# A fitted model's guesses for known or invented materials (not first-principles results)

Task: estimate the ML-r2SCAN+rVV10 result for Li10NiIrCa8In12 in F-43m.
Answer: formation energy -0.40 eV/atom